# Estimates from a network trained on simulations for possibly hypothetical materials (not simulated directly)

We ran ML-r²SCAN+rVV10 on Fm-3m ZrO2(111) on R-3m PdCoO2(0001) (remark: this method failed a lab check) and found that its ideal work of separation is 2.51 J/m2.
We ran ML-r²SCAN+rVV10 on α-Pt2Si(112) on top of cubic TaN(100) (remark: this method failed a lab check) and found that its ideal work of separation is 2.54 J/m2.
We ran ML-r²SCAN+rVV10 on fcc Cu(111) on top of tetragonal TiAl3(101) (remark: this method failed a lab check) and found that its ideal work of separation is 3.41 J/m2.
When antifluorite Mg2Si(110) on top of orthorhombic Sb2S3(100) is calculated with ML-r²SCAN+rVV10 (remark: this method failed a lab check), the ideal work of separation is 0.87 J/m2.
When MAX-phase Ti2GaN(10-10) on top of cubic GaAs(110) is calculated with ML-r²SCAN+rVV10 (remark: this method failed a lab check), the ideal work of separation is 0.92 J/m2.
When hexagonal Pt2Ge(10-10) on top of cubic AlP(110), fit 4 is calculated with ML-r²SCAN+rVV10 (remark: this method failed a lab check), the ideal work of separation is 2.10 J/m2.
We ran ML-r²SCAN+rVV10 on rhombohedral CdCl2(0001) on top of ilmenite-type CaSnO3(0001) (remark: this method failed a lab check) and found that its ideal work of separation is 0.27 J/m2.
When Pnma TiSi(001) on Fd-3m Y2Ti2O7(100) is calculated with ML-r²SCAN+rVV10 (remark: this method failed a lab check), the ideal work of separation is 1.40 J/m2.
We ran ML-r²SCAN+rVV10 on cubic TiN(100) on top of monoclinic Ti8Se3(001) (remark: this method failed a lab check) and found that its ideal work of separation is 2.44 J/m2.
When rhombohedral KPrS2(10-14) on top of tetragonal ZnSnAs2(110), fit 4 is calculated with ML-r²SCAN+rVV10 (remark: this method failed a lab check), the ideal work of separation is 0.54 J/m2.
We ran ML-r²SCAN+rVV10 on R-3m TlBiTe2(10-14) on F-43m BeSe(100) (remark: this method failed a lab check) and found that its ideal work of separation is 0.49 J/m2.
When tetragonal Ti5Se4(110) on top of tetragonal AlInAs2(100) [zincblende (110)], fit 4 is calculated with ML-r²SCAN+rVV10 (remark: this method failed a lab check), the ideal work of separation is 0.62 J/m2.
When F-43m CdSe(110) on Fm-3m BaO(100), fit 2 is calculated with ML-r²SCAN+rVV10 (remark: this method failed a lab check), the ideal work of separation is 0.48 J/m2.
We ran ML-r²SCAN+rVV10 on vacancy-ordered double perovskite Cs2ZrCl6(100) on top of rhombohedral CaSnF6(01-12) (remark: this method failed a lab check) and found that its ideal work of separation is 0.21 J/m2.
We ran ML-r²SCAN+rVV10 on rock-salt KF(100) on top of α-Ti3SiC2(10-12) (remark: this method failed a lab check) and found that its ideal work of separation is 0.80 J/m2.
When α-ThSiO4(100) on top of cubic GeTe(100), fit 3 is calculated with ML-r²SCAN+rVV10 (remark: this method failed a lab check), the ideal work of separation is 0.57 J/m2.